Rough figures, taken from calculations and perturbed at random

According to approximate HSE06, N at an interstitial site with one F atom in place of a host O atom as its nearest neighbour in monoclinic HfO2 [P21/c] (remark: F_O–N_i can rearrange into a lower defect; N_i can rearrange into a lower defect) has a pair binding energy (F_O(+1) + N_i(-1) → F_O–N_i(0)) of 0.65 eV.
According to approximate HSE06, a missing O atom in hafnon, HfSiO4 has a ε(0/-2) measured down from the conduction band edge of 0.74 eV.
According to approximate HSE06, In on Ga's site next to Zn on Ga's site in beta-Ga2O3 has a transition level for 0/-1 relative to the VBM of 0.69 eV.
According to approximate HSE06, the La-on-Hf substitution immediately neighbouring a single Ti atom replacing Hf in HfZrO4 [Pc] (an ordered alloy) has a -1/-2 charge-state transition energy above the VBM of 3.75 eV.
According to approximate HSE06, a complex of substitutional Ge on the Y site and substitutional Ge on the Y site at nearest-neighbour separation in cubic Y2O3 [Ia-3] (remark: some electrons of Ge_Y–Ge_Y(-4) may be the host's own; the host may rearrange around Ge_Y–Ge_Y(-4); some electrons of Ge_Y(-2) may be the host's own) has a binding energy (positive if they attract) (Ge_Y(-2) + Ge_Y(-2) → Ge_Y–Ge_Y(-4)) of -0.29 eV.
According to approximate HSE06, In on Si's site next to S on Si's site in silicon has a depth of the +1/0 level below the CBM of -0.09 eV.
According to approximate r2SCAN, migration of interstitial As in Si2N2O [Cmc21] (orthorhombic, charge +1) (remark: At the highest saddle the closed shell isn't the lowest electronic state; If the spin changes on the way, to 2 unpaired electrons, the barrier in r2SCAN could be as low as 0.53 eV; If the spin changes on the way, to 2 unpaired electrons, the barrier in HSE06 could be as low as 0.58 eV) has a diffusion barrier (along [0 0 1]) of 0.95 eV.
According to approximate HSE06, the B_Al-N_i complex in wurtzite AlN has a charge-conserving binding energy for B_Al(0) + N_i(+1) → B_Al–N_i(+1) of 1.08 eV.
At the approximate HSE06 level, one Se atom in place of a host P atom adjacent to Cd substituting for In in zinc-blende InP [F-43m] shows a binding energy for E_F pinned at the conduction band's bottom of 0.52 eV.
According to approximate HSE06, substitutional Cl on the C site and an empty C lattice site on neighbouring sites in 4H-SiC (remark: Cl_C–v_C(-1) has rearranged away from the named sites) has a binding energy (positive if they attract) (Cl_C(0) + v_C(-1) → Cl_C–v_C(-1)) of 3.22 eV.
According to approximate HSE06, a nearest-neighbor pair of a Ge vacancy and Sb on the Ge site in germanium has a charge-neutral pair binding energy of 1.83 eV.
At the approximate HSE06 level, the nearest-neighbour configuration of a single N atom replacing O and a single N atom replacing O in quartz-type GeO2 shows a E(+1/0) − E_VBM of 2.6 eV.
At the approximate HSE06 level, the Ga_As-H_i pair in zinc-blende GaAs shows a neutral-state association energy of 2.18 eV.
According to approximate HSE06, Si occupying one C site next to the Mg-on-C substitution in C [Fd-3m] has a stabilization energy of the pair in Mg_C(+1) + Si_C(0) → Mg_C–Si_C(+1) of 1.44 eV.
According to approximate r2SCAN, mobile interstitial O in hcp Co has an activation energy for migration (within the (0 0 1) plane) of 0.75 eV.
At the approximate r2SCAN level, Zn substituting Ta and migrating via a Ta vacancy in TaN [P-6m2] (WC-type) shows a kinetic barrier to long-range diffusion (within the (0 0 1) plane) of 3.14 eV.
At the approximate r2SCAN level, interstitial hafnium diffusion in Cu2O [Pn-3m] (cuprite, charge +2) (remark: At the lowest form or the saddle a carrier is only weakly bound, and spreads over much of the supercell; The lowest form's or the saddle's largest moves, in the smaller cell and then in HSE06, add up to over 0.8 Å, so HSE06's value is less sure; At the highest saddle the closed shell isn't the lowest electronic state) shows a migration barrier (in all three dimensions) of 0.54 eV.
According to approximate r2SCAN, interstitial nickel diffusion in SnO2 [P42/mnm] (rutile, charge +2, unpaired electrons: 2) (remark: By the program's test, r2SCAN's top is a crossing of two electronic states, and not a smooth saddle) has a long-range migration barrier (along [0 0 1]) of 0.51 eV.
At the approximate HSE06 level, N on the O site beside a F_O substitution in bixbyite In2O3 (remark: F_O–N_O(+5) may not be converged) shows a transition level below conduction band (+5/+4) of 2.04 eV.
According to approximate HSE06, a nearest-neighbor pair of an extra, interstitial oxygen atom and phosphorus replacing a silicon atom in β-Si3N4 has a transition level below conduction band (+1/0) of 4.58 eV.
According to approximate HSE06, Al on Si's site next to Y on Zr's site in zircon (ZrSiO4) has a neutral-state association energy of 0.12 eV.
According to approximate HSE06, substitutional Al on the B sublattice paired with a missing B atom in h-BN [P63/mmc] (remark: Al_B–v_B(0) has rearranged away from the named sites) has a thermodynamic 0/-1 level above the valence band of 2.91 eV.
According to approximate HSE06, Ti on Zr's site next to a vacancy of O in monoclinic ZrO2 has a +3/+2 charge-state transition energy above the VBM of -0.33 eV.
At the approximate HSE06 level, C on S's site next to Re on W's site in 2H-WS2 [P63/mmc] (remark: the donor level of Re_W is probably too deep) shows an energy gain upon C_S(-1) + Re_W(+1) → C_S–Re_W(0) of 0.7 eV.